Machine-learning estimates, not calculations

estimated HSE06 hybrid DFT predicts that Al<sub>Hf</sub>-Cu<sub>Hf</sub> in monoclinic HfO<sub>2</sub> [P2<sub>1</sub>/c, no. 14] has a binding energy E<sub>b</sub> for (Al<sub>Hf</sub>-Cu<sub>Hf</sub>)<sup>2-</sup> formed from Al<sub>Hf</sub><sup>-</sup> + Cu<sub>Hf</sub><sup>-</sup> (energy released on pairing) of 0.59 eV.

ML-predicted HSE06 hybrid DFT gives F<sub>O</sub>-Sn<sub>Al</sub> in corundum (Al<sub>2</sub>O<sub>3</sub>) a binding energy E<sub>b</sub> for (F<sub>O</sub>-Sn<sub>Al</sub>)<sup>0</sup> formed from F<sub>O</sub><sup>+</sup> + Sn<sub>Al</sub><sup>-</sup> (energy released on pairing) of 1.39 eV.

surrogate HSE06 hybrid DFT gives Na<sub>Ga</sub>-Vac<sub>Ga</sub> in beta-Ga<sub>2</sub>O<sub>3</sub> a binding energy E<sub>b</sub> for Fermi level at the host's own trapped hole's level (energy released on pairing) of 1.68 eV.

surrogate HSE06 hybrid DFT gives As<sub>B</sub>-Li<sub>B</sub> in c-BN a binding energy E<sub>b</sub> for E<sub>F</sub> at the CBM (energy released on pairing) of 0.47 eV.

estimated HSE06 hybrid DFT gives interstitial Co next to interstitial Mn in zinc-blende GaAs [F-43m] a binding energy E<sub>b</sub> for (Co<sub>i</sub>-Mn<sub>i</sub>)<sup>2+</sup> formed from Co<sub>i</sub><sup>+</sup> + Mn<sub>i</sub><sup>+</sup> (energy released on pairing) of -0.01 eV.

ML-HSE06 hybrid DFT predicts that La<sub>C</sub>-S<sub>C</sub> in cubic C [Fd-3m, no. 227] has a binding energy E<sub>b</sub> for (La<sub>C</sub>-S<sub>C</sub>)<sup>3+</sup> formed from La<sub>C</sub><sup>+</sup> + S<sub>C</sub><sup>2+</sup> (energy released on pairing) of 0.54 eV.

ML-estimated HSE06 hybrid DFT predicts that Li<sub>i</sub>-Na<sub>i</sub> in 4H-SiC has a binding energy E<sub>b</sub> for (Li<sub>i</sub>-Na<sub>i</sub>)<sup>0</sup> formed from Li<sub>i</sub><sup>-</sup> + Na<sub>i</sub><sup>+</sup> (energy released on pairing) of 1.08 eV.

ML-predicted HSE06 hybrid DFT predicts that Li<sub>Ga</sub>-Co<sub>i</sub> in monoclinic InGaZnO<sub>4</sub> [P2/m, no. 10] (ordered alloy phase) has a binding energy E<sub>b</sub> for (Li<sub>Ga</sub>-Co<sub>i</sub>)<sup>2+</sup> formed from Li<sub>Ga</sub><sup>0</sup> + Co<sub>i</sub><sup>2+</sup> (energy released on pairing) of 2.02 eV.